# Values estimated by a neural network for real and hypothetical materials

Hf3Zn4Si4 in #71, (121)-oriented surface | ML-r2SCAN | surface energy 0.91 J/m²
Ta3Nb3S8 in #164 | ML-r²SCAN+rVV10 | plasma frequency 2.09 eV
amorphous Si73B12Y9Al6 oxide | ML-r²SCAN+rVV10 (remark: a learned potential made the glass) | formation energy -3.00 eV/atom
TlSrSeBr in #160, (01-18)-oriented surface, from the bulk band edges | ML-r²SCAN+rVV10 | ionization energy 4.85 eV
GeSi2S6 in #122 | ML-HSE06 | predicted band gap 3.59 eV
Mg3UFe3O10 in #16 | ML-r²SCAN+U | shear modulus 70 GPa
Ag5Al2 in #12 | ML-r2SCAN | shear modulus 31.4 GPa
β-(Al0.25Ga0.75)2O3/β-(Al0.75In0.25)2O3 interface, pseudomorphic on β-Al0.25Ga1.75O3(−201) | an ML model of a dielectric-dependent hybrid with spin–orbit coupling (remark: this method failed a lab check) | electron barrier from the first layer into the second 0.62 eV
K3Te4S2 in C2/m, (20-1) surface | ML-r²SCAN+D4 | work function 4.03 eV
BeGeAsP in I212121, (010) surface, from the bulk band edges | ML-r2SCAN | ionization energy 5.33 eV
Zr12Ta5WC12 in #84 | ML-r2SCAN | phonon-limited resistivity at 300 K 40.8 μΩ cm
amorphous As16Se59Hf25 | ML-r²SCAN+rVV10 (remark: a learned potential made the glass) | Young's modulus 34.7 GPa
Ba3Al2Ge2 in #71 | ML-r2SCAN | shear modulus 23.6 GPa
Ca2Rh2In in #127, (201)-oriented surface | ML-RPBE | adsorption energy of H by RPBE -0.63 eV
orthorhombic LaInO3(100)/tetragonal Cu2ZnSnS4(100) stack | ML-r²SCAN+rVV10 with HSE06 band edges | valence offset (film less substrate) -2.19 eV
LaIn3Pt2 in #191 | ML-r2SCAN | predicted band gap 0.00 eV